{"compound": "Rb2Te2O7", "space_group": "#14", "method": "ML-r2SCAN", "remark": "without LO-TO splitting", "highest-frequency Γ mode without LO–TO splitting [cm⁻¹]": 828}
{"compound": "a-Ga0.5Ta0.5O1.71N0.19/4H-SiC", "method": "ML-r²SCAN with hybrid band edges", "remark": "a learned potential made the glass; this method failed a lab check", "conduction band offset (insulator relative to the semiconductor) [eV]": 0.28}
{"compound": "NiSi2 (110)/ML InSe", "method": "ML-r²SCAN+rVV10", "unrelaxed work of adhesion [J/m2]": 0.33}
{"compound": "Au4TiO8", "space_group": "#12", "system": "Au_Ti–Ti_Au double antisite, charge: 0", "method": "ML-r2SCAN", "site-exchange energy for two neighboring atoms [eV]": 1.69}
{"compound": "(010)-oriented Na2Al2SiS6 surface", "space_group": "#9", "method": "ML-r2SCAN", "surface energy per unit area [J/m2]": 0.46}
{"compound": "amorphous zinc zirconium germanium aluminum oxide (Zn0.58Zr0.26Ge0.12Al0.04O1.4)", "method": "ML-r²SCAN with HSE06's shift", "remark": "a learned potential made the glass; this method failed a lab check", "predicted Eg (Tauc) [eV]": 3.90}
{"compound": "FrLi2Al6Sb3Te6", "space_group": "#115", "system": "Al vacancy defect", "method": "ML-r²SCAN with HSE06 band edges", "remark": "further charges may be stable", "transition level ε(0/1−) measured from the VBM [eV]": 0.50}
{"compound": "Sn2C4N6O3", "space_group": "#2", "system": "300 K", "method": "ML-r2SCAN", "phonon thermal conductivity of the isotopically pure crystal [W/m·K]": 1.27}
{"compound": "S20H12F4N2", "space_group": "#14", "method": "ML-r²SCAN+rVV10", "predicted energy band gap [eV]": 2.55}
{"compound": "interface of AlAsSb (Sb fraction 0.6875) with Zn0.5Mg0.5Se0.6875Te0.3125, pseudomorphic on InP(001)", "method": "ML-HSE06 + spin-orbit coupling", "remark": "this method failed a lab check", "valence-band offset (first layer minus the second layer) [eV]": 1.15}
{"compound": "Ba9B9Sb3C2N12", "space_group": "#194", "method": "ML-HSE06", "predicted energy band gap [eV]": 1.26}
{"compound": "Mg2TaO2", "space_group": "#139", "method": "ML-r2SCAN", "predicted energy band gap [eV]": 0.00}
{"compound": "amorphous P-Si-Se (40 at.% Si and 19 at.% Se, balance P)", "method": "ML-r2SCAN", "remark": "a learned potential made the glass", "static dielectric constant": 9.7}
{"compound": "Ca3LaGe4O12", "space_group": "Pm", "method": "ML-HSE06", "predicted energy band gap [eV]": 0.00}
{"compound": "(101)-oriented NbCo2 surface", "space_group": "#123", "method": "an ML model of the study of adsorption in HSE06+D4 (starting from r²SCAN's structures)", "H2O adsorption energy (HSE06+D4) [eV]": -0.97}
{"compound": "interface of PbSnO3 with Y0.5Bi0.5ScO3, pseudomorphic on CaZr0.75Hf0.25O3(001)", "method": "an ML model of a dielectric-dependent hybrid + spin-orbit coupling", "remark": "this method failed a lab check", "conduction-band offset (second layer minus the first layer) [eV]": 1.41}